Compound; Symmetry; Method; Result
CaPtO3 (001) [Cmcm] on In3O4 (100) [Pbam]; -; ML-r2SCAN+rVV10; interface dipole potential -0.55 eV
Ra5TaAgPS6; Amm2; ML-r2SCAN+rVV10; heat capacity per unit mass at constant volume and 298 K 0.207 J/g·K
MgKO3; P-1; ML-r2SCANh; cell volume per atom 13.9 Å³ per atom
Sm3FeO6; Cmc21; ML-r2SCAN+U shifted to the HSE06 gap; birefringence Δn at long wavelengths 0.040
intermetallic GaNbNi2Ca2; R3m; ML-r2SCAN meta-GGA; absorptive part of the interband relative permittivity at 1 eV 26.7
C14H18NiN12S2; P-1; ML-r2SCAN+rVV10; dE_g/dP -18 meV/GPa
KYbSb (potassium ytterbium antimonide); P4/nmm; ML-r2SCAN+rVV10 shifted to the HSE06 gap; ideal solar cell efficiency for a 0.5 μm thick absorber with direct absorption only 26.8 %
NaAcSe2 (sodium actinium selenide); R-3m; ML-r2SCAN+rVV10 shifted to the HSE06 gap; predicted absorption threshold measured from the band-gap energy 0.434 eV